Machine-learning estimates, not calculations

crystal & symmetry & case & method & remark & result \\
\hline
corundum aluminum(III) oxide & - & diffusion of the Ni$_{Al}$-V$_{Al}$ complex, 2- charge state & ML-predicted HSE06 & - & migration barrier 2.64 eV \\
monoclinic gallium sesquioxide & - & Mn$_{i}$-Sn$_{Ga}$ complex & ML-estimated HSE06 & - & binding energy (> 0 is attractive) for Sn$_{Ga}^{•}$ + Mn$_{i}^{•••}$ → (Sn$_{Ga}$-Mn$_{i}$)$^{••••}$ -1.26 eV \\
zinc-blende Si$_{0.5}$Ge$_{0.5}$ & F$\bar{4}$3m, #216 & V$_{Si}$-Co$_{Si}$ complex, ordered alloy structure & estimated HSE06 & - & binding energy (> 0 is attractive) for Co$_{Si}^{×}$ + V$_{Si}$′ → (Co$_{Si}$-V$_{Si}$)′ 0.46 eV \\
InGaZnO4 & P2/m & Ge on Ga's site next to Mg on In's site, an ordered alloy & ML-HSE06 & - & binding energy (> 0 is attractive) for neutral defects 2.83 eV \\
wurtzite GaN & P63mc & Ag on Ga's site next to Li on Ga's site & estimated HSE06 & - & binding energy (> 0 is attractive) for Ag$_{Ga}$′ + Li$_{Ga}$′′ → (Ag$_{Ga}$-Li$_{Ga}$)′′′ -0.44 eV \\
monoclinic zirconium(IV) oxide & P2$_{1}$/c, #14 & N$_{i}$-Ta$_{Zr}$ complex & ML-HSE06 & shallow levels aren't counted & charge-state transition level (0/2+) referenced to the VBM 2.29 eV \\
wurtzite aluminium nitride & - & diffusion of interstitial Ba, 2+ charge state & ML-predicted r²SCAN & - & migration barrier 1.18 eV \\
2H-moly disulfide & P6$_{3}$/mmc, #194 & Ti$_{Mo}$-Nb$_{Mo}$ complex & ML-predicted HSE06 & - & binding energy (> 0 is attractive) for neutral defects -0.05 eV \\
4H-carborundum & - & O$_{i}$-Cr$_{C}$ complex & surrogate HSE06 & shallow levels aren't counted & charge-state transition level (2-/-) referenced to the VBM 2.64 eV \\
cubic carbon (C) & Fd$\bar{3}$m, #227 & monovacancy next to substitutional vanadium & ML-estimated HSE06 & shallow levels aren't counted & charge-state transition level (0/+) referenced to the VBM 0.61 eV \\
GeO2 & P42/mnm & Co migration by the interstitial mechanism, rutile, charge 0 & ML-estimated HSE06 & - & migration barrier 0.27 eV \\
diamond cubic elemental silicon & - & K$_{i}$-F$_{i}$ complex & surrogate HSE06 & shallow levels aren't counted & charge-state transition level (0/2+) referenced to the VBM 0.34 eV \\
baddeleyite-type hafnium(IV) oxide & - & Si$_{Hf}$-As$_{Hf}$ complex & surrogate HSE06 & - & binding energy (> 0 is attractive) for As$_{Hf}$′′′ + Si$_{Hf}$′′ → (As$_{Hf}$-Si$_{Hf}$)′′′′′ -0.41 eV \\
2H-tungsten(IV) sulfide & - & O$_{S}$-In$_{W}$ complex & ML-predicted HSE06 & - & binding energy (> 0 is attractive) for Fermi level at the valence band maximum 0.41 eV \\
bixbyite scandium sesquioxide & - & diffusion of the S$_{O}$-V$_{O}$ complex, 2- charge state & surrogate r²SCAN & - & migration barrier 3.74 eV \\
fluorite calcium difluoride & - & Be$_{i}$-Ga$_{Ca}$ complex & surrogate HSE06 & - & binding energy (> 0 is attractive) for Ga$_{Ca}^{•}$ + Be$_{i}^{×}$ → (Ga$_{Ca}$-Be$_{i}$)$^{•}$ 2.13 eV \\
tetragonal tin(II) oxide & - & diffusion of interstitial Mo, 4+ charge state & estimated r²SCAN & - & migration barrier 1.23 eV \\
zinc-blende indium monophosphide & - & Sn$_{In}$-F$_{P}$ complex & ML-HSE06 & - & binding energy (> 0 is attractive) for Fermi level at the conduction band minimum 0.85 eV \\
h-boron nitride & P6$_{3}$/mmc, #194 & Mg$_{B}$-Lu$_{B}$ complex & estimated HSE06 & - & binding energy (> 0 is attractive) for Fermi level at the valence band maximum 1.13 eV \\
bixbyite diindium trioxide & - & C$_{i}$-Sc$_{In}$ complex & ML-HSE06 & shallow levels aren't counted & charge-state transition level (2+/4+) referenced to the VBM 1.83 eV \\
cubic yttrium sesquioxide & - & Ge$_{Y}$-As$_{Y}$ complex & ML-HSE06 & shallow levels aren't counted & charge-state transition level (-/+) referenced to the VBM 3.6 eV \\
MgO & Fm-3m & S on O's site next to interstitial N & ML-estimated HSE06 & - & binding energy (> 0 is attractive) for neutral defects 0.03 eV \\
monoclinic ordered Hf$_{0.5}$Zr$_{0.5}$O$_{2}$ & Pc, #7 & V$_{Hf}$-Li$_{Zr}$ complex, ordered alloy structure & estimated HSE06 & - & binding energy (> 0 is attractive) for Fermi level at the host's own trapped hole's level 1.17 eV \\
diamond-cubic germanium & Fd$\bar{3}$m, #227 & Li$_{i}$-Pt$_{Ge}$ complex & ML-HSE06 & shallow levels aren't counted & charge-state transition level (0/+) referenced to the VBM 0.19 eV \\
rutile titanium(IV) oxide & - & diffusion of interstitial Se, 6+ charge state & surrogate HSE06 & - & migration barrier 1.17 eV \\
zinc-blende gallium monoarsenide & F$\bar{4}$3m, #216 & V$_{As}$-Zr$_{Ga}$ complex & estimated HSE06 & - & binding energy (> 0 is attractive) for neutral defects 1.63 eV \\
Cu2O & Pn-3m & P migration by the interstitial mechanism, cuprite, charge +3 & estimated r²SCAN & - & migration barrier 1.11 eV \\
wurtzite beryllium monoxide & - & diffusion of the Sb$_{Be}$-V$_{Be}$ complex, 1+ charge state & surrogate HSE06 & - & migration barrier 2.81 eV \\
zinc-blende ZnSe & F-43m & Al on Zn's site next to Y on Zn's site & ML-predicted HSE06 & - & binding energy (> 0 is attractive) for Fermi level in the middle of the gap -0.27 eV \\
zinc-blende aluminium arsenide & - & Cr$_{i}$-F$_{As}$ complex & surrogate HSE06 & shallow levels aren't counted & charge-state transition level (-/0) referenced to the VBM 1.72 eV \\
zinc-blende cadmium(II) telluride & - & Te$_{Cd}$-F$_{Te}$ complex & estimated HSE06 & shallow levels aren't counted & charge-state transition level (-/+) referenced to the VBM 1.33 eV \\
Y3Al5O12 & Ia-3d & S migration by the interstitial mechanism, garnet, charge 0 & ML-predicted r²SCAN & - & migration barrier 0.83 eV \\